## amorphous Si₀.₉₅Sc₀.₀₅OxNy (N/(N+O) = 0.36)
ML-r2SCAN meta-GGA results
remark: a learned potential made the glass
formation energy: -2.17 eV/atom

## VScO₂ in P6₃/mmc, no. 194, hydrogen interstitial
ML-r²SCAN with HSE06 band edges results
remark: further charges may be stable
transition level above valence band (0/-1): 1.43 eV